1. Cs3Ce2AcSe6 (C2/m): ML-r2SCAN+rVV10 bulk modulus B$_{0}$ 33.9 GPa